Surrogate-model predictions

ML-HSE06 predicts that Al on Zn's site next to Te on O's site in InGaZnO4 (space group P2/m) (an ordered alloy) (remark: shallow levels aren't counted) has a +5/+3 charge-state transition energy above the VBM of 0.09 eV.
ML-HSE06 predicts that the Si_Hf-Sr_Si pair in zircon-type HfSiO4 has a pair binding energy (Si_Hf(+1) + Sr_Si(+2) → Si_Hf–Sr_Si(+3)) of 1.56 eV.
estimated HSE06 gives the Be_Hf-C_O pair in ferroelectric orthorhombic HfO2 a Fermi-level-dependent binding energy at the conduction band's bottom of -0.68 eV.
estimated r2SCAN predicts that vacancy-mediated Mg_Zr (V_Zr partner) in rock-salt ZrN has a migration enthalpy of 3.67 eV.
estimated HSE06 gives the first-neighbour pair formed by C at a site normally held by N and one Sr atom in place of a host Ga atom in wurtzite GaN (space group P63mc) a fixed-charge binding energy (q = -2) of -1.13 eV.
ML-HSE06 predicts that the K_i-Na_i complex in monoclinic ZrO2 (space group P21/c) has a binding energy (positive if they attract) (Fermi level at the conduction band's bottom) of 0.37 eV.
ML-estimated HSE06 predicts that Te at a site normally held by O adjacent to substitutional Al on the Si site in α-quartz SiO2 has a binding energy of the neutral pair of 2.55 eV.
ML-HSE06 predicts that interstitial Cl next to interstitial Co in silicon has a binding energy for Cl_i(0) + Co_i(0) → Cl_i–Co_i(0) of 0.93 eV.
estimated HSE06 predicts that Zn substituting for B with O on the N sublattice as its nearest neighbour in h-BN (space group P63/mmc) (remark: shallow levels aren't counted) has a +1/0 ionization level above the VBM of 0.38 eV.
ML-estimated HSE06 gives the Mo-on-Ga substitution and Si substituting for Ga side by side in β-Ga2O3 a neutral binding energy of 0 eV.
ML-predicted HSE06 gives Nb at a Ge site paired with Se replacing an O atom in quartz-type GeO2 a binding energy (positive if they attract) (Nb_Ge(0) + Se_O(0) → Nb_Ge–Se_O(0)) of 0.39 eV.
estimated HSE06 gives the Ga_Al-La_Al pair in α-Al2O3 (space group R-3c) (remark: shallow levels aren't counted) a ε(+1/0) − E_V of 0.87 eV.